Neural-network predictions (not first-principles results):

Calculations on the TlFeW2O8(010) surface in C2/c with ML-r2SCAN yield an IP of 6.5 eV.

With ML-r²SCAN+U, we obtain for TlTi2Fe3O8 in I4/mmm an E_form of -2.2 eV atom⁻¹.

Calculations on SrCa3Ge2 in Pmc2_1 with ML-r2SCAN yield a high-frequency dielectric constant ε∞ of 13.

Calculations on Ba6Al2P in Immm with ML-r2SCAN yield an ωp of 1.3 eV.

Calculations on MoSb2O6 in Aea2 with ML-r²SCAN+rVV10 yield a me* of 1.7 m_e.

Calculations on amorphous Ti85Zr8W7 oxide with ML-r²SCAN with HSE06's shift (remark: a learned potential made the glass; this method failed a lab check) yield an estimated optical gap E_opt from Tauc extrapolation of 4.0 eV.

Calculations on GaP0.3125As0.6875/Ge, coherently strained to (001)-oriented AlAs0.625P0.375 with ML-HSE06 with spin–orbit coupling (remark: this method failed a lab check) yield a band offset VBM(GaAs0.6875P0.3125) − VBM(Ge) of -0.8 eV.

With ML-r²SCAN+rVV10, we obtain for the (100) surface of NpSnTe in P4/nmm a surface energy σ of 1.0 J m-2.

With ML-r2SCAN, we obtain for the TiTaVC2(10-11) surface in R-3m a surface energy σ of 2.9 J m-2.

With ML-r²SCAN+rVV10, we obtain for the Na3GdCl6(100) surface in P2_1/c a surface energy σ of 0.3 J m-2.

With ML-r2SCAN, we obtain for crystalline Mo3YN4 on amorphous ZrO2 with 2 O/nm² between them (remark: a learned potential made the glass; this method failed a lab check) a Φm,eff of 4.1 eV.

With ML-r2SCAN, we obtain for a dilute Au impurity in fcc Pt a dissolution energy from the elemental solute of 0.2 eV.